Rough figures, taken from calculations and perturbed at random

monoclinic HfO2 (P21/c), S on O's site next to interstitial Li / approximate HSE06 (remark: some electrons of S_O–Li_i(0) may be the host's own; a level of S_O–Li_i may be missing) / +1/0 thermodynamic level (from VBM): 5.67 eV
diamond cubic Si, nearest-neighbor pair of arsenic replacing a silicon atom and substitutional aluminum on the silicon sublattice / approximate HSE06 / equilibrium binding energy at mid-gap: 0.95 eV